Estimates, from a fitted model

# ML-estimated bandgap [electron-volts]; ML-estimated Young modulus [GPa]; ML-estimated room-temperature thermal conductivity [W/m·K]; ML-estimated bulk modulus [GPa]; ML-estimated Debye characteristic temperature [K]
Ba2O21Ti3V4Y2: 2.6 114 2.12 84 419
CsPbBr2.74Cl0.26 (No. 62): 2.4 18.9 0.239 15.4 121
Lu0.35Nd0.65NbO4: 4.6 151 2.38 156 403
Nb2Ge0.02Si0.98Te4: 0.33 76 1.54 49.9 216
InSb0.16P0.84: 1.0 78 9.9 64 274
Zr0.93Sc0.07O1.9434: 5.4 230 4.42 185 576
Ag2CdS4Sn: 1.8 41.3 0.97 51 204
In3PrSe6: 1.0 56 0.62 49.3 204
Co1.96Mg0.04Te3O8: 3.5 59 1.81 41.4 277
Ge0.5Sn0.5Se: 1.0 41.3 0.97 37.4 196
K3Ta1.9Nb0.1AsSe11: 1.5 24.9 0.68 19.2 160
HgBr0.85I0.15Cl: 3.3 16.9 0.351 15.1 106
CaLi0.8Na0.2P: 2.1 91 3.25 49.3 465
CeTm0.94Sc0.06S3: 1.3 92 1.10 83 285
Li2ZnGe2S6: 3.3 52 2.27 36.2 308
Ba3MoO9Y2: 2.7 175 2.51 127 426